Surrogate-model predictions for materials that may not exist:

We ran ML-DFT (r2SCAN) on YMg2Al2Zn7Ag6 (space group I4/mmm) and found that its minimum Drude plasma frequency over polarization directions is 4.58 eV.